Calculated results with some random noise added

crystal, symmetry, case, method, remark, result
4H-SiC, -, B_C-P_C pair, approximate HSE06, -, binding energy (positive if they attract) (B_C(-1) + P_C(+1) → B_C–P_C(0)) 0.6 eV
hexagonal La2O3, -, Al_La-V_La pair, approximate HSE06, the host may rearrange around Al_La–v_La(0); Al_La–v_La can rearrange into a lower defect; the host may rearrange around v_La(0), charge-neutral pair binding energy 0.01 eV
wurtzite AlN, -, nearest-neighbor pair of a S atom occupying a N site and C in place of one N atom, approximate HSE06, -, charge-neutral pair binding energy 3.92 eV
monoclinic HfO2, P21/c, Ti replacing a Hf atom beside Mg replacing a Hf atom, approximate HSE06, -, binding energy for all-neutral constituents 0.07 eV
silicon, -, Ga on the Si sublattice and an extra Cu atom between lattice sites side by side, approximate HSE06, -, charge-neutral pair binding energy 1.55 eV
zinc-blende GaAs, F-43m, vacant Ga site beside a Be atom occupying a Ga site, approximate HSE06, Be_Ga–v_Ga can rearrange into a lower defect; v_Ga can rearrange into a lower defect, "energy lowering upon pairing, Be_Ga(-1) + v_Ga(-1) → Be_Ga–v_Ga(-2) -0.18 eV"
"Hf0.5Zr0.5O2 in hafnia's polar orthorhombic form, with Hf and Zr in alternate (001) planes", -, Zr monovacancy adjacent to a single Ta atom replacing Hf, approximate HSE06, Ta_Hf–v_Zr can rearrange into a lower defect; v_Zr can rearrange into a lower defect, reaction energy gain for Ta_Hf(+1) + v_Zr(-4) → Ta_Hf–v_Zr(-3) 0.84 eV
bulk 2H-MoS2, -, Nb at a site normally held by Mo as a nearest neighbour of C at a site normally held by S, approximate HSE06, -, binding energy at E_F = the conduction band's bottom -0.34 eV
sinoite (Si2N2O), -, Al on Si's site next to F on O's site, approximate HSE06, the host may rearrange around F_O(0), binding energy (positive if they attract) (between neutral defects) 5.79 eV
monoclinic Ga2O3, -, C_O substitution next to a germanium atom occupying a gallium site, approximate HSE06, -, binding energy for all-neutral constituents 1.72 eV
wurtzite GaN, -, Sc on Ga's site next to interstitial N, approximate HSE06, -, association energy for Sc_Ga(0) + N_i(+1) → Sc_Ga–N_i(+1) 0.42 eV
monoclinic ZrO2, P21/c, "complex of a H_i interstitial and an extra, interstitial O atom", approximate HSE06, -, binding energy (positive if they attract) (H_i(+1) + O_i(0) → H_i–O_i(+1)) 0.26 eV